# Predictions of a model fitted to DFT for known or invented materials

Calculations on rhombohedral BaNiGe₂ [R-3m] with ML-revTPSS yield a predicted band gap of 0.00 eV. Calculations on a neutral S vacancy in Ag4TeS4 [I4/m] (S-rich) with ML-r2SCAN+rVV10 yield a ΔE_f of 0.64 eV. Calculations on β-In₀.₅Al₀.₅GaO₃/β-In₀.₂₅Al₀.₇₅GaO₃, strained to β-Al₀.₅Ga₁.₅O₃ (010) with an ML model of a dielectric-dependent hybrid with spin–orbit coupling (remark: this method failed a lab check) yield a CBO (β-Al₀.₇₅In₀.₂₅GaO₃ relative to β-Al₀.₅In₀.₅GaO₃) of 0.68 eV. Calculations on amorphous Nb36Hf33Y30Si1 oxide with ML-r2SCAN meta-GGA (remark: a learned potential made the glass) yield a static dielectric constant ε_0 of 20.6. With ML-HSE06 hybrid DFT, we obtain for Ni9Se6S2 [P63/mcm] a predicted band gap of 0.00 eV. With ML-r2SCAN+rVV10 with HSE06 band edges, we obtain for Im-3m Cr(100) on P-1 Te3SeO8(001) (remark: this method failed a lab check) a Schottky barrier Φ_n of 1.64 eV. With ML-DFT (PBEsol), we obtain for the (110) surface of Ru2NiSi [Fm-3m] a specific surface energy of 2.21 J m-2. Calculations on the (0001) surface of CaGaPt2Si2 [P-3m1] with ML-r2SCAN meta-GGA yield a specific surface energy of 1.07 J m-2. With ML-HSE06 hybrid DFT, we obtain for orthorhombic In₃Sn₃AsS₉ [C222₁] a high-frequency relative permittivity of 6.53. With ML-r2SCAN+rVV10 with HSE06 band edges, we obtain for a bromine atom occupying a selenium lattice site in orthorhombic Sc₂TeSe₂ [Immm] (growth conditions giving the lowest defect formation energy) (remark: further charges may be stable) a defect formation energy at mid-gap of -0.04 eV. Calculations on tetragonal Rb₃HgCl₅ [I4/mcm] with ML-r2SCAN+rVV10 yield a predicted band gap of 3.07 eV. Calculations on orthorhombic MgZn₂BeO₄ [Pmn2₁] with ML-HSE06 hybrid DFT yield a predicted band gap of 4.27 eV. Calculations on tetragonal Cu₃Nb₇O₁₉ [P4₁2₁2] with ML-r2SCAN meta-GGA yield a static dielectric constant of 51.3. Calculations on a P6₃/mmc WB₂(0001) contact on Pna2₁ BeSiN₂(010), lattice match 2 with ML-r2SCAN+rVV10 with HSE06 band edges (remark: this method failed a lab check) yield a Schottky barrier Φ_n of 3.17 eV. Calculations on rhombohedral Bi₂O₂S [R-3m] (at T = 300 K) with ML-r2SCAN+rVV10 yield a lattice thermal conductivity without isotope scattering of 2.65 W m-1 K-1. With ML-r2SCAN meta-GGA, we obtain for MgFe(CO3)2 [R-3] (remark: without LO-TO splitting) a highest Γ-point phonon frequency of 1415 1/cm.